MnFe2B (space group Immm), (105) surface
functional: ML-DFT (r2SCAN)
E_vac − EF: 4.5 eV

trigonal HfHgB(21-30) surface (space group P-3m1, no. 164)
functional: ML-DFT (r2SCAN)
E_vac − EF: 4.1 eV

rhombohedral SrCa2P(10-14) surface (space group R-3m, no. 166)
functional: ML-DFT (r2SCAN)
E_vac − EF: 2.6 eV

monoclinic Pa4Al13(001) surface (space group C2/m, no. 12)
functional: ML-DFT (r2SCAN)
E_vac − EF: 4.0 eV